All results below come from a machine-learned surrogate that estimates what the named method would give; none is a calculation or measurement. Some random noise has been added.

Our surrogate HSE06 estimate of the neutral-interstitial binding energy for the N3V complex in silicon with an interstitial Mo atom attached is 1.45 eV.
Going by surrogate r2SCAN, the segregation energy (best interface site versus semiconductor bulk, negative values favour pile-up) for the V3Pd/Si(111) heterointerface hosting a single B atom replacing Si (remark: an idealized interface) should be -0.49 eV.
The value we adopt for the surrogate HSE06 binding energy (separated minus paired, all defects neutral) of substitutional Y on the Mo site next to the C-on-S substitution in MoS2 (P63/mmc) is 0.91 eV.
Within surrogate r2SCAN, the bulk-to-interface segregation energy for the ZrSi (FeB type)/Ge(111) interface with a single In atom replacing Ge (remark: an idealized interface) comes to -1.03 eV.
Applied to an interstitial H atom at the buried interface of La5Si3 (relaxed from COD 1531377)-covered Ge(001) (remark: an idealized interface), surrogate r2SCAN gives the interfacial segregation energy (energy at the preferred interface site, taking the semiconductor interior as zero) as -1.6 eV.
The pairing energy (isolated neutral defects minus neutral pair, positive if bound) for Ag on the B sublattice and one Ru atom in place of a host B atom side by side in BN (F-43m), according to surrogate HSE06, is 0.92 eV.
For a pair of adjacent defects in monolayer MoSe2 comprising the Se vacancy and the Si-on-Se substitution, we find the surrogate HSE06 pairing energy (isolated neutral defects minus neutral pair, positive if bound) to be 1.51 eV.
The short answer is that the surrogate r2SCAN+rVV10 work of separation for a layer of Cr(110) on a substrate of ZrO2(111) (baddeleyite structure) with H at 10.1 atoms per nm² sandwiched between them (remark: this method failed a lab check: a work of adhesion's change between two substrates) is 1.12 J/m2.
The surrogate r2SCAN segregation energy (final minus initial energy as the dopant leaves the semiconductor interior for the best interface site) for PtAl2 (relaxed from COD 9009032) on Si(110) with a substitutional As atom at the interface (remark: an idealized interface) is -0.93 eV.
For the nearest-neighbour configuration of a substitutional Re atom and one Zn atom in an interstitial position in Ge (Fd-3m), surrogate HSE06 gives the pair binding energy (neutral charge states, negative if unbound) as 2.4 eV.
With surrogate r2SCAN+rVV10, the separation energy per unit area (after relaxation, impurity kept on the side that minimizes the energy) for W(110)/Ti-ended Mn5Si3-type Ti5Si3(0001) with 3.1e14 atoms/cm² of H between film and substrate (remark: this method has passed no lab check, and failed one on pairs that react) is about 3.2 J/m².
Checked the surrogate r2SCAN bulk-to-interface segregation energy for one Ag atom in an interstitial position located at the Si(001)/TaS2 (relaxed from COD 9007815) boundary (remark: an idealized interface) and got -3.1 eV.
The predicted incremental interstitial binding energy for the Ni interstitial attached to a vacancy with four Bi on neighbouring lattice sites in silicon (remark: all defects neutral), using surrogate HSE06, is 0.46 eV.
